# Output of a DFT surrogate for known or invented materials (not simulated directly)

[ML-DD-RSH-CAM] AsGeNaO5 (space group C2/c), vacancy on the oxygen sublattice (VO) (remark: further charges may be stable): (0/-1) defect level above the top of the valence band = 5.70 eV
[ML-DD-RSH-CAM] CdMg2S2Se (space group Cmc21), vacancy on the sulfur sublattice (VS) (remark: further charges may be stable): (0/-1) defect level above the top of the valence band = 4.17 eV
[ML-r²SCAN with HSE06 band edges] Ca3SeS2 (space group P-3m1), C on Se's site (remark: further charges may be stable): (0/-1) defect level above the top of the valence band = 1.85 eV
[ML-r²SCAN with HSE06 band edges] CuGaMg2S4 (space group I-42m), substitutional bismuth impurity at the gallium site (BiGa) (remark: further charges may be stable): (0/-1) defect level above the top of the valence band = 2.44 eV
[ML-HSE06] ordered Cd0.5Zn0.5Te (space group Cm), vacancy on the cadmium sublattice (VCd) (remark: further charges may be stable): (0/-1) defect level above the top of the valence band = 0.29 eV
[ML-HSE06] BeCdSe2 (space group I-42d), interstitial beryllium (Be(i)) (remark: further charges may be stable): (0/-1) defect level above the top of the valence band = 2.82 eV
[ML-r²SCAN+rVV10 with HSE06 band edges] BGa7N8 (space group Cm), substitutional beryllium impurity at the boron site (BeB) (remark: further charges may be stable): (0/-1) defect level above the top of the valence band = 0.40 eV
[ML-r²SCAN with HSE06 band edges] LiNbO2 (space group P63/mmc), interstitial H (remark: further charges may be stable): (0/-1) defect level above the top of the valence band = 1.92 eV